Approximate values from a learned model for known or invented materials (not simulated directly).

| compound | space group | functional | remark | result |
|---|---|---|---|---|
| Yb2Au | Pnma | ML-DFT (r2SCAN) | - | formation energy -0.7 eV/atom |
| rhombohedral NaTl3Cl4 | R3m | ML-r2SCAN+rVV10 | - | hole mass 0.9 m_e |
| orthorhombic KPbPSe4 | Pnma | ML-r2SCAN+rVV10 | - | formation energy -0.7 eV/atom |
| orthorhombic MgBeNiRu2W2 | Pnma | ML-DFT (r2SCAN) | - | phonon-limited resistivity at 300 K 35 μΩ cm |
| amorphous Te0.67Ge0.27S0.06 | - | ML-r2SCAN+rVV10 | a learned potential made the glass | Young's modulus 20 GPa |
| tetragonal Ta3Nb2 | P4/mbm | ML-DFT (r2SCAN) | - | bulk modulus 195 GPa |
| F-43m InSb(110) on F-43m DyNiSb(110) | - | ML-r2SCAN+rVV10 with HSE06 band edges | 4f levels left out | valence offset (film less substrate) -0.3 eV |
| monoclinic Ti3V6SiC2N3 | C2 | ML-DFT (r2SCAN) | - | shear modulus 147 GPa |